Within ML-HSE06 + SOC, the Al0.75Ga0.25As/Al0.5Ga0.5As0.9375Sb0.0625 interface grown on GaAs(001) (remark: this method failed a lab check) is found to have a valence band offset E_v(Al0.75Ga0.25As) − E_v(Al0.5Ga0.5As0.9375Sb0.0625) of -0.3 eV. Within ML-HSE06 + SOC, the In0.6875Ga0.3125As/In0.4375Al0.5625As interface grown on InP(001) (remark: this method failed a lab check) is found to have a valence band offset E_v(In0.6875Ga0.3125As) − E_v(In0.4375Al0.5625As) of 0.3 eV. Within ML-HSE06 + SOC, the AlAs/MgS0.8125Se0.125Te0.0625 interface grown on Zn0.6875Cd0.3125Se(110) (remark: this method failed a lab check) is found to have a valence band offset E_v(AlAs) − E_v(MgS0.8125Se0.125Te0.0625) of 1.5 eV. Within ML-HSE06 + SOC, the Al0.4375Ga0.5625As0.5P0.5/In0.3125Ga0.6875P interface grown on GaAs0.4375P0.5625(001) (remark: this method failed a lab check) is found to have a valence band offset E_v(Al0.4375Ga0.5625As0.5P0.5) − E_v(In0.3125Ga0.6875P) of 0.0 eV. Within ML-HSE06 + SOC, the Cd0.8125Mg0.1875S0.375Se0.625/Al0.5625Ga0.4375As interface grown on ZnTe(110) (remark: this method failed a lab check) is found to have a valence band offset E_v(Cd0.8125Mg0.1875S0.375Se0.625) − E_v(Al0.5625Ga0.4375As) of -1.1 eV. the GaAs0.875P0.125/In0.5Al0.5P interface grown on Al0.9375Ga0.0625As(110) was studied in ML-HSE06 + SOC (remark: this method failed a lab check), where its valence band offset E_v(GaAs0.875P0.125) − E_v(In0.5Al0.5P) equals 0.7 eV. the In0.1875Al0.8125P/AlAs0.625Sb0.375 interface grown on InP(001) was studied in ML-HSE06 + SOC (remark: this method failed a lab check), where its valence band offset E_v(In0.1875Al0.8125P) − E_v(AlAs0.625Sb0.375) equals -0.5 eV. the Al0.0625Ga0.9375As0.125Sb0.875/In0.25Al0.75As interface grown on GaSb(001) was studied in ML-HSE06 + SOC (remark: this method failed a lab check), where its valence band offset E_v(Al0.0625Ga0.9375As0.125Sb0.875) − E_v(In0.25Al0.75As) equals 0.7 eV. the GaAs/In0.125Al0.875As0.625P0.375 interface grown on GaAs(110) was studied in ML-HSE06 + SOC (remark: this method failed a lab check), where its valence band offset E_v(GaAs) − E_v(In0.125Al0.875As0.625P0.375) equals 0.6 eV. GaAs0.3125Sb0.6875/In0.5Al0.5As on GaAs(001) was studied in ML-HSE06 + SOC (remark: this method failed a lab check), where its valence band offset E_v(GaAs0.3125Sb0.6875) − E_v(In0.5Al0.5As) equals 1.0 eV. the Al0.75Ga0.25P/Al0.8125Ga0.1875As0.125P0.875 interface grown on InP(001) was studied in ML-HSE06 + SOC (remark: this method failed a lab check), where its valence band offset E_v(Al0.75Ga0.25P) − E_v(Al0.8125Ga0.1875As0.125P0.875) equals 0.0 eV. Within ML-HSE06 + SOC, the In0.625Al0.0625Ga0.3125As/Al0.625Ga0.375As0.4375Sb0.5625 interface grown on In0.25Al0.75As(001) (remark: this method failed a lab check) is found to have a valence band offset E_v(In0.625Al0.0625Ga0.3125As) − E_v(Al0.625Ga0.375As0.4375Sb0.5625) of -0.3 eV. Within ML-HSE06 + SOC, In0.0625Al0.9375P/GaAs0.8125P0.1875 on GaAs(001) (remark: this method failed a lab check) is found to have a valence band offset E_v(In0.0625Al0.9375P) − E_v(GaAs0.8125P0.1875) of -0.8 eV. Within ML-HSE06 + SOC, the In0.3125Ga0.6875As0.5625P0.4375/Al0.125Ga0.875As0.8125Sb0.1875 interface grown on AlAs0.5625P0.4375(001) (remark: this method failed a lab check) is found to have a valence band offset E_v(In0.3125Ga0.6875As0.5625P0.4375) − E_v(Al0.125Ga0.875As0.8125Sb0.1875) of -0.4 eV. the In0.0625Al0.9375As/AlAs interface grown on GaAs(110) was studied in ML-HSE06 + SOC (remark: this method failed a lab check), where its valence band offset E_v(In0.0625Al0.9375As) − E_v(AlAs) equals 0.1 eV. the ZnS0.875Se0.125/GaAs0.125P0.875 interface grown on GaAs0.25P0.75(110) was studied in ML-HSE06 + SOC (remark: this method failed a lab check), where its valence band offset E_v(ZnS0.875Se0.125) − E_v(GaAs0.125P0.875) equals -1.0 eV. Within ML-HSE06 + SOC, the In0.875Ga0.125As/In0.3125Al0.6875As0.125Sb0.875 interface grown on InAs(001) (remark: this method failed a lab check) is found to have a valence band offset E_v(In0.875Ga0.125As) − E_v(In0.3125Al0.6875As0.125Sb0.875) of -0.3 eV. the MgS/Zn0.3125Mg0.6875S0.875Te0.125 interface grown on GaP(001) was studied in ML-HSE06 + SOC (remark: this method failed a lab check), where its valence band offset E_v(MgS) − E_v(Zn0.3125Mg0.6875S0.875Te0.125) equals -1.3 eV. the In0.3125Ga0.6875As0.125Sb0.875/InAs0.9375Sb0.0625 interface grown on GaSb(001) was studied in ML-HSE06 + SOC (remark: this method failed a lab check), where its valence band offset E_v(In0.3125Ga0.6875As0.125Sb0.875) − E_v(InAs0.9375Sb0.0625) equals 0.5 eV. the In0.5625Ga0.4375As/In0.875Al0.125As0.4375P0.5625 interface grown on InP(110) was studied in ML-HSE06 + SOC (remark: this method failed a lab check), where its valence band offset E_v(In0.5625Ga0.4375As) − E_v(In0.875Al0.125As0.4375P0.5625) equals 0.3 eV. Within ML-HSE06 + SOC, the In0.875Al0.125As0.25P0.75/In0.6875Al0.3125P interface grown on AlAs0.625Sb0.375(001) (remark: this method failed a lab check) is found to have a valence band offset E_v(In0.875Al0.125As0.25P0.75) − E_v(In0.6875Al0.3125P) of 0.2 eV. Hg0.3125Cd0.6875Se/AlSb on InAs(001) was studied in ML-HSE06 + SOC (remark: this method failed a lab check), where its valence band offset E_v(Hg0.3125Cd0.6875Se) − E_v(AlSb) equals -0.9 eV. In0.375Ga0.625As/In0.4375Al0.5625As0.5P0.5 on InSb(001) was studied in ML-HSE06 + SOC (remark: this method failed a lab check), where its valence band offset E_v(In0.375Ga0.625As) − E_v(In0.4375Al0.5625As0.5P0.5) equals 0.4 eV. the InAs0.25P0.75/In0.5Al0.5As interface grown on InP(001) was studied in ML-HSE06 + SOC (remark: this method failed a lab check), where its valence band offset E_v(InAs0.25P0.75) − E_v(In0.5Al0.5As) equals 0.0 eV.